The following values are all machine-learning estimates of the named functional's results, rather than calculations or measurements. Some random noise has been added.

Within surrogate hybrid DFT (HSE06), the binding energy (positive if they attract) (between neutral defects) for the Se_{N}–Pt_{i} pair in zinc-blende boron nitride comes to 1.2 eV.
[surrogate hybrid DFT (HSE06)] The E_bind (positive = bound) for neutral pair from neutral constituents for the complex formed by an Y dopant on a Si site and an Au dopant on a Si site in zinc-blende SiGe (atomically ordered alloy) is about 0.63 eV.
The surrogate DFT (r2SCAN) functional places the segregation energy (negative when the best interface site is more stable than a site inside the semiconductor) for the Co interstitial located at the Ge(110)/Cu boundary (remark: an idealized interface) at -1.3 eV.
When the CuZn(110)/Mg-terminated KMgF3(001) (cubic perovskite structure) boundary decorated with 0.81 ML of F (remark: not checked against measurements) is treated with surrogate DFT (r2SCAN), the separation energy per unit area (after relaxation, impurity kept on the side that minimizes the energy) is 0.43 J/m².
For W(110) bonded to WO2(111) (tugarinovite structure) with Mn at a dose of 7.3e14 cm^-2 in between (remark: this method has passed no lab check, and failed one on pairs that react), the surrogate r2SCAN+rVV10 relaxed adhesion energy (work per area to split the interface, minimized over which surface keeps the impurity) is 2.9 J/m².
As for an interface between TiAl3 and Ge(111) containing C occupying one Ge site (remark: an idealized interface), the segregation energy per atom (most stable interface position minus a position inside the semiconductor) with surrogate DFT (r2SCAN) comes out at -1.8 eV.
The surrogate r2SCAN+rVV10 prediction for the work of separation after relaxation of W(110) bonded to ZnO(10-10) (wurtzite structure) with an amount of Cl equivalent to 0.43 ML in between (remark: this method failed a lab check: a work of adhesion's change between two substrates) is 0.5 J/m².
Turning to the Sn(100)/W2C(111) (ζ-Fe2N structure) boundary decorated with O at 0.40 monolayer coverage (remark: not checked against measurements), the surrogate DFT (r2SCAN) relaxed adhesion energy (work per area to split the interface, minimized over which surface keeps the impurity) amounts to 1.0 J/m².
According to surrogate hybrid DFT (HSE06), the binding energy (positive if they attract) (between neutral defects) for Br on Si's site next to P on Si's site in zinc-blende SiGe (F-43m, an ordered alloy) equals 0.87 eV.
If you need the segregation energy (dopant energy at the best interface site minus that inside the semiconductor) for the Mo_i defect where Tl (hcp) meets SiGe(100) (remark: an idealized interface), surrogate DFT (r2SCAN) gives -0.7 eV.
Turning to the Be_Si substitutional defect where ScPd2Ga meets Si(100) (remark: an idealized interface), the surrogate DFT (r2SCAN) dopant segregation energy (best interface site relative to the semiconductor interior, negative if the interface is preferred) amounts to about -1.0 eV.
Q: What is the surrogate DFT (r2SCAN) relaxed work of separation for a layer of Ag(111) on a substrate of Ta-terminated TaB2(0001) (aluminium diboride structure) with 8.7 atoms of O per square nanometre sandwiched between them (remark: not checked against measurements)? A: about 0.86 J/m².
